crystal	space group	case	functional	remark	result
6H-SiC(000-1) with a GdB<sub>6</sub> overlayer	-	-	ML-r2SCAN with HSE06 band edges	this method failed a lab check; 4f levels left out	electron barrier 2.57 eV
tetragonal AlCuAs	P4/nmm	(0 0 1)-oriented surface	ML-r²SCAN	-	work function 4.90 eV
Hf(0001) bonded to Ti-terminated PbTiO<sub>3</sub>(100)	-	-	ML-r2SCAN+rVV10	this method failed a lab check	work of separation 2.92 J/m²
monoclinic Au<sub>12</sub>Ag<sub>2</sub>Mn<sub>19</sub>Pd<sub>3</sub>	C2/m	(0 0 1)-oriented surface	ML-r²SCAN	-	work function 4.31 eV
a-Ge<sub>0.64</sub>Te<sub>0.17</sub>Se<sub>0.19</sub>	-	-	ML-r2SCAN with HSE06's shift	a learned potential made the glass; this method failed a lab check	estimated Tauc gap 0.41 eV
tetragonal Ti<sub>2</sub>Zr<sub>4</sub>Hf<sub>4</sub>Si<sub>3</sub>As<sub>3</sub>	I-4	-	ML-GGA-PBEsol	-	bulk modulus 146 GPa
GaP(100) with a Ta<sub>2</sub>C overlayer	-	-	ML-r²SCAN	-	interface energy 1.02 J/m²
orthorhombic Pt<sub>2</sub>NiSi<sub>3</sub>	Pnma	(1 0 0)-oriented surface	ML-r²SCAN	-	work function 4.93 eV
triclinic Ta<sub>2</sub>PrO<sub>4</sub>I	P-1	-	ML-HSE	-	electronic permittivity 6.25
rhombohedral CuRhNi<sub>2</sub>Sc<sub>4</sub>	R-3m	-	ML-r²SCAN	-	bulk modulus 117 GPa
orthorhombic ZnTbCsSe<sub>3</sub>	Cmcm	Li on the Zn site	ML-r2SCAN+rVV10 with HSE06 band edges	further charges may be stable; 4f levels left out	transition level above valence band (0/-1) 0.33 eV
monoclinic Ca<sub>2</sub>CoSiO<sub>4</sub>	Cm	-	ML-HSE	-	electronic permittivity 4.21